monoclinic Sr2MgGe2O7 (space group P2_1/c, no. 14) by ML-DFT (r2SCAN) => ε0 − ε∞ 6.3
tetragonal BaSr3Sb2S (space group I4mm, no. 107) by ML-r²SCAN and r²SCAN+rVV10 => ε0 − ε∞ 13.8
trigonal Cd4Tm2S6O25 (space group P-3, no. 147) by ML-r²SCAN+U and HSE06 => ε0 − ε∞ 5.6
cubic Rh2MgS4 (space group Fd-3m, no. 227) by ML-r²SCAN and r²SCAN+rVV10 => ε0 − ε∞ 1.22
cubic Sc7Nb9O24 (space group P-43m, no. 215) by ML-r²SCAN+U and HSE06 => ε0 − ε∞ 10.6
MgCd7In16Se32 (space group Cmcm) by ML-r²SCAN and HSE06 => ε0 − ε∞ 5.5
trigonal YScCCl2 (space group P3m1, no. 156) by ML-DFT (r2SCAN) => ε0 − ε∞ 17.8
KLi2BO3 (space group Pmmn) by ML-DFT (r2SCAN) => ε0 − ε∞ 5.1
triclinic CaNi2(PO4)2 (space group P-1, no. 2) by ML-DFT (r2SCAN) => ε0 − ε∞ 6.2
trigonal LaFeIrO6 (space group P3, no. 143) by ML-r²SCAN+U and HSE06 => ε0 − ε∞ 20.3
monoclinic MnCrO4 (space group C2/m, no. 12) by ML-DFT (r2SCAN) => ε0 − ε∞ 4.7
Ba2Cu2O3 (space group C2/m) by ML-DFT (r2SCAN) => ε0 − ε∞ 6.5
rhombohedral Ba2Al2O5 (space group R-3, no. 148) by ML-DFT (r2SCAN) => ε0 − ε∞ 9.4
orthorhombic Ba4Ti3O10 (space group Cmce, no. 64) by ML-r²SCAN+U and HSE06 => ε0 − ε∞ 37.2
orthorhombic Nb2O5 (space group Pmmn, no. 59) by ML-DFT (r2SCAN) => ε0 − ε∞ 20.6
tetragonal Cs3PdF7 (space group P4/mbm, no. 127) by ML-r²SCAN+U and HSE06 => ε0 − ε∞ 4.10
monoclinic La10Tl2Cu2P2Se25 (space group P2_1/c, no. 14) by ML-r²SCAN and r²SCAN+rVV10 => ε0 − ε∞ 10.0
Zn2FeCoO4 (space group P21) by ML-r²SCAN+U and HSE06 => ε0 − ε∞ 5.2
Mg2Zn3TeS4 (space group I-4m2) by ML-DFT (r2SCAN) => ε0 − ε∞ 3.11
trigonal BaSrAg2P2 (space group P-3m1, no. 164) by ML-DFT (r2SCAN) => ε0 − ε∞ 11.5
tetragonal Na3MnF7 (space group P4/mbm, no. 127) by ML-r²SCAN+U and HSE06 => ε0 − ε∞ 4.14
monoclinic Mg2SiTe2S2 (space group P2_1/m, no. 11) by ML-r²SCAN and r²SCAN+rVV10 => ε0 − ε∞ 5.3
orthorhombic Nd(OH)2Cl (space group Pnma, no. 62) by ML-DFT (r2SCAN) => ε0 − ε∞ 6.8
Ca9Si9Ru2Rh4O36 (space group Cmcm) by ML-r²SCAN+U and HSE06 => ε0 − ε∞ 6.0
monoclinic AgNbP2Se6 (space group P2/c, no. 13) by ML-r²SCAN+rVV10 and PBEsol+U => ε0 − ε∞ 3.96
tetragonal SrBaF4 (space group I4/mcm, no. 140) by ML-PBEsol+U => ε0 − ε∞ 5.3
GaSb3(AsO4)6 (space group R3) by ML-r²SCAN+U and HSE06 => ε0 − ε∞ 3.98
V2Sb24O41 (space group P222) by ML-DFT (r2SCAN) => ε0 − ε∞ 38.9
CaZnF4 (space group I41/a) by ML-DFT (r2SCAN) => ε0 − ε∞ 10.3
FeGa2N3 (space group Cmc21) by ML-DFT (r2SCAN) => ε0 − ε∞ 5.9
Ca2SnO4 (space group Pbam) by ML-DFT (r2SCAN) => ε0 − ε∞ 8.1
rhombohedral AlGePo (space group R-3m, no. 166) by ML-DFT (r2SCAN) => ε0 − ε∞ 1.22